Surrogate-model predictions for real and hypothetical materials (not first-principles results):

Task: estimate the ML-r²SCAN+rVV10 with HSE06 band edges result for the monolayer ZrS2/Y(10-10) interface (remark: this method failed a lab check).
Answer: electron Schottky barrier 0.51 eV

Q: What does ML-r²SCAN+rVV10 with HSE06 band edges give for the monolayer MoSSe (S side down)/Ir(111) interface (remark: this method failed a lab check)?
A: The electron Schottky barrier is 0.71 eV.

Q: What does ML-r²SCAN+rVV10 with HSE06 band edges give for monolayer PdS2 on Y(10-10) (remark: this method failed a lab check)?
A: The electron Schottky barrier is 1.24 eV.

Task: estimate the ML-r²SCAN+rVV10 with HSE06 band edges result for the monolayer ZrS3/Ni(111) interface (remark: this method failed a lab check).
Answer: electron Schottky barrier 0.25 eV

Task: estimate the ML-r²SCAN+rVV10 with HSE06 band edges result for the monolayer α-In2Se3 (octahedral In down)/TaN(110) interface (remark: this method failed a lab check).
Answer: electron Schottky barrier 0.06 eV

Task: estimate the ML-r²SCAN+rVV10 with HSE06 band edges result for the monolayer MoSSe (Se side down)/Sb(01-12) interface (remark: this method failed a lab check).
Answer: electron Schottky barrier 0.71 eV

Q: What does ML-r²SCAN+rVV10 with HSE06 band edges give for the monolayer TiS3/As(01-12) interface (remark: this method failed a lab check)?
A: The electron Schottky barrier is 0.28 eV.

Task: estimate the ML-r²SCAN+rVV10 with HSE06 band edges result for the monolayer GaTe/Tl(0001) interface (remark: this method failed a lab check).
Answer: electron Schottky barrier 0.34 eV

Q: What does ML-r²SCAN+rVV10 with HSE06 band edges give for the monolayer α-In2Se3 (tetrahedral In down)/In(101) interface (remark: this method failed a lab check)?
A: The electron Schottky barrier is 0.15 eV.

Q: What does ML-r²SCAN+rVV10 with HSE06 band edges give for the monolayer SnS2/Cu(110) interface (remark: this method failed a lab check)?
A: The electron Schottky barrier is 0.56 eV.

Task: estimate the ML-r²SCAN+rVV10 with HSE06 band edges result for the monolayer PtS2/ZrC(100) interface (remark: this method failed a lab check).
Answer: electron Schottky barrier 0.60 eV

Task: estimate the ML-r²SCAN+rVV10 with HSE06 band edges result for the monolayer BiOI/Pt(100) interface (remark: this method failed a lab check).
Answer: electron Schottky barrier -0.25 eV

Task: estimate the ML-r²SCAN+rVV10 with HSE06 band edges result for the monolayer ZrS3/PdBi2 interface (remark: this method failed a lab check).
Answer: electron Schottky barrier 0.06 eV

Q: What does ML-r²SCAN+rVV10 with HSE06 band edges give for the monolayer ZrS3/Ta(110) interface (remark: this method failed a lab check)?
A: The electron Schottky barrier is -0.01 eV.

Q: What does ML-r²SCAN+rVV10 with HSE06 band edges give for the monolayer MoTe2/Al(100) interface (remark: this method failed a lab check)?
A: The electron Schottky barrier is 0.63 eV.

Task: estimate the ML-r²SCAN+rVV10 with HSE06 band edges result for monolayer SnSe on Ir(111) (remark: this method failed a lab check).
Answer: electron Schottky barrier 0.77 eV

Task: estimate the ML-r²SCAN+rVV10 with HSE06 band edges result for monolayer arsenene on Hf(10-10) (remark: this method failed a lab check).
Answer: electron Schottky barrier 1.35 eV

Q: What does ML-r²SCAN+rVV10 with HSE06 band edges give for monolayer BiOBr on Ni(111) (remark: this method failed a lab check)?
A: The electron Schottky barrier is -0.49 eV.

Q: What does ML-r²SCAN+rVV10 with HSE06 band edges give for the monolayer SnSe2/Sb(0001) interface (remark: this method failed a lab check)?
A: The electron Schottky barrier is 0.13 eV.

Task: estimate the ML-r²SCAN+rVV10 with HSE06 band edges result for the monolayer WS2/Ru(11-20) interface (remark: this method failed a lab check).
Answer: electron Schottky barrier 0.93 eV

Task: estimate the ML-r²SCAN+rVV10 with HSE06 band edges result for monolayer InSe on NiTe2 (remark: this method failed a lab check).
Answer: electron Schottky barrier 0.55 eV

Task: estimate the ML-r²SCAN+rVV10 with HSE06 band edges result for the monolayer MoSe2/Pb(110) interface (remark: this method failed a lab check).
Answer: electron Schottky barrier 0.45 eV

Task: estimate the ML-r²SCAN+rVV10 with HSE06 band edges result for the monolayer WSSe (S side down)/Ir(111) interface (remark: this method failed a lab check).
Answer: electron Schottky barrier 0.75 eV

Task: estimate the ML-r²SCAN+rVV10 with HSE06 band edges result for monolayer MoTe2 on Sb(01-12) (remark: this method failed a lab check).
Answer: electron Schottky barrier 0.53 eV

Task: estimate the ML-r²SCAN+rVV10 with HSE06 band edges result for the monolayer Bi2Te3/Nb(100) interface (remark: this method failed a lab check).
Answer: electron Schottky barrier -0.55 eV

Q: What does ML-r²SCAN+rVV10 with HSE06 band edges give for the monolayer SnS2/NbN(100) interface (remark: this method failed a lab check)?
A: The electron Schottky barrier is 0.23 eV.

Q: What does ML-r²SCAN+rVV10 with HSE06 band edges give for the monolayer Sb2Te3/Ti(10-10) interface (remark: this method failed a lab check)?
A: The electron Schottky barrier is -0.06 eV.

Q: What does ML-r²SCAN+rVV10 with HSE06 band edges give for the monolayer ZrNCl/AuIn2(111) interface (remark: this method failed a lab check)?
A: The electron Schottky barrier is 0.16 eV.

Task: estimate the ML-r²SCAN+rVV10 with HSE06 band edges result for the monolayer ZrSe3/HfN(100) interface (remark: this method failed a lab check).
Answer: electron Schottky barrier 0.27 eV

Task: estimate the ML-r²SCAN+rVV10 with HSE06 band edges result for the monolayer TiS3/graphite interface (remark: this method failed a lab check).
Answer: electron Schottky barrier 0.30 eV

Task: estimate the ML-r²SCAN+rVV10 with HSE06 band edges result for the monolayer PdSe2/NiSi2(110) interface (remark: this method failed a lab check).
Answer: electron Schottky barrier 0.96 eV

Task: estimate the ML-r²SCAN+rVV10 with HSE06 band edges result for the monolayer InSe/Re(0001) interface (remark: this method failed a lab check).
Answer: electron Schottky barrier 0.68 eV